Values estimated by a neural network for possibly hypothetical materials:

When SrFeGa2 intermetallic (C2/m, No. 12) is calculated with ML-r²SCAN, the shear modulus is 29.8 GPa.
When Li2(SeH)I (R3m) is calculated with ML-r2SCAN+rVV10, the shear modulus is 5.2 GPa.
When NiMnSc2O6 (P21/c) is calculated with ML-r²SCAN, the shear modulus is 93 GPa.
When Ga2In6AlLi6Si6As3 (P2_1/c, No. 14) is calculated with ML-r²SCAN, the shear modulus is 42.1 GPa.
We ran ML-r²SCAN on Sr2MgZn3Al4 intermetallic (P-4m2, No. 115) and found that its shear modulus is 36.5 GPa.
We ran ML-r²SCAN on scandium cobalt oxide (Sc12CoO20) (I23, No. 197) and found that its shear modulus is 70 GPa.
When potassium barium bismuth oxide (K4Ba3Bi7O21) (P4/mmm, No. 123) is calculated with ML-r2SCAN+rVV10, the shear modulus is 81 GPa.
We ran ML-r²SCAN on CuPt6Au intermetallic (P4/mmm, No. 123) and found that its shear modulus is 64 GPa.
When BaMg7S8 (P4/mmm) is calculated with ML-r²SCAN, the shear modulus is 40.6 GPa.
When CuEr3SiS7 (P-1, No. 2) is calculated with ML-r²SCAN, the shear modulus is 35.4 GPa.
We ran ML-r²SCAN on NaTi2O3 (P4/mmm) and found that its shear modulus is 95 GPa.
When calcium palladium silicide (Ca2PdSi) (Imm2, No. 44) is calculated with ML-r2SCAN+rVV10, the shear modulus is 22.2 GPa.
When W2TiKSi6C12 (P-62m, No. 189) is calculated with ML-r²SCAN, the shear modulus is 69 GPa.
When Ba2WZn (R3m) is calculated with ML-r²SCAN, the shear modulus is 7.2 GPa.
When barium thorium oxide (Ba2ThO4) (Pbam, No. 55) is calculated with ML-r²SCAN, the shear modulus is 38.7 GPa.
We ran ML-r2SCAN+U on yttrium nickel titanium oxide (Y2NiTiO6) (P2_1/c, No. 14) and found that its shear modulus is 90 GPa.